Estimated by a model fitted to DFT

| Crystal | System | Method | Binding energy at E_F = the conduction band's bottom [eV] |
|---|---|---|---|
| monoclinic HfO2 | nearest-neighbor pair of a K_i interstitial and substitutional Ti on the Hf sublattice | ML-estimated HSE06 | 0.83 |